Output of a DFT surrogate for possibly hypothetical materials:

| formula | space group | method | remark | result |
|---|---|---|---|---|
| TaRh3 | No. 221 | ML-r2SCAN, quasi-harmonic to first order | - | mean linear thermal expansion at 300 K by r2SCAN 7.4 10⁻⁶/K |
| melt-quenched amorphous lanthanum gallium niobium oxide (La0.39Ga0.36Nb0.25O1.75) | - | ML-r2SCAN+rVV10 | a learned potential made the glass | Young's modulus 83 GPa |